Calculated results with some random noise added

Compound; Space group; System; Functional; Remark; Result
Mo; -; B in interstitial configuration, bcc; approximate r2SCAN; -; migration enthalpy (in all three dimensions) 1.55 eV
molybdenite (MoS2); P63/mmc; V_Mo vacancy beside tantalum at a molybdenum site; approximate HSE06; -; binding energy (positive if they attract) (between neutral defects) 0.26 eV
beta-Ga2O3; C2/m; first-neighbour pair formed by one Ti atom in place of a host Ga atom and the O_i defect; approximate HSE06; -; +2/+1 level relative to the VBM 0.83 eV
MgO; Fm-3m; boron in place of one magnesium atom next to a F_O substitution; approximate HSE06; B_Mg–F_O can rearrange into a lower defect; transition level above valence band (+1/0) 5.22 eV